Surrogate-model predictions

We ran surrogate r2SCAN+rVV10 on face-centered cubic Al (100) on β-ThCl4 (101) (remark: this method failed a lab check: work of separation) and found that its ideal work of separation is 0.21 J/m². We ran surrogate r2SCAN+rVV10 on orthorhombic CuTe (001) on tetragonal Ti5Se4 (100) and found that its ideal work of separation is 0.32 J/m². When tetragonal Zr3Te (110) on cubic Ca (100) is calculated with surrogate r2SCAN+rVV10, the ideal work of separation is 1.84 J/m². When P63/mmc Lu(0001) on Fm-3m BaF2(110) is calculated with surrogate r2SCAN+rVV10 (remark: this method failed a lab check: work of separation), the ideal work of separation is 0.95 J/m². When rhombohedral Bi2Te3 (0001) on orthorhombic Cu2CdGeS4 (010) is calculated with surrogate r2SCAN+rVV10, the ideal work of separation is 0.27 J/m². We ran surrogate r2SCAN+rVV10 on orthorhombic Ag3Sn (100) on trigonal Sc2C (0001) and found that its ideal work of separation is 2.56 J/m². When body-centered cubic K (110) on cubic Nb3Sn (110) is calculated with surrogate r2SCAN+rVV10, the ideal work of separation is 1.16 J/m². We ran surrogate r2SCAN+rVV10 on orthorhombic YCuS2 (001) on trigonal Pr2O2S (0001) and found that its ideal work of separation is 0.59 J/m². We ran surrogate r2SCAN+rVV10 on CrSi2-type NbGe2 (10-10) on orthorhombic Ba2ZnAs2 (110) (remark: this method failed a lab check: work of separation) and found that its ideal work of separation is 1.28 J/m². When Sb (0001) on MgWO4 (010) is calculated with surrogate r2SCAN+rVV10 (remark: this method failed a lab check: a work of adhesion's change between two substrates), the ideal work of separation is 0.31 J/m². We ran surrogate r2SCAN+rVV10 on trigonal SrMg2Bi2 (10-11) on rhombohedral CaCO3 (0001) and found that its ideal work of separation is 0.66 J/m². When P21/m HfSe3(001) on Pa-3 MgSe2(110) is calculated with surrogate r2SCAN+rVV10, the ideal work of separation is 0.26 J/m². We ran surrogate r2SCAN+rVV10 on CuPd (110) on RuB2 (210) (remark: this method has passed no lab check, and failed one on pairs that react) and found that its ideal work of separation is 3.45 J/m². When C2/m Ni3Sn4(100) on Fd-3m ZrW2(100) is calculated with surrogate r2SCAN+rVV10, the ideal work of separation is 4.25 J/m². When cubic YbHg (110) on orthorhombic CaTiO3 (100) is calculated with surrogate r2SCAN+rVV10 (remark: this method failed a lab check: work of separation), the ideal work of separation is 1.94 J/m². We ran surrogate r2SCAN+rVV10 on Al (001) on PbWO4 (101) (remark: this method failed a lab check: a work of adhesion's change between two substrates) and found that its ideal work of separation is 0.7 J/m².